Within ML-HSE06, the (112) surface plane of Be$_{2}$GeTe$_{4}$ (space group I$\bar{4}$2m) (from the bulk band edges) is found to have an ionization energy of 5.5 eV. The (001) surface plane of Na$_{6}$Mg$_{2}$Al$_{2}$HfSnO$_{12}$ (space group C2) (from the bulk band edges) was studied in ML-r2SCAN, where its ionization energy equals 2.8 eV.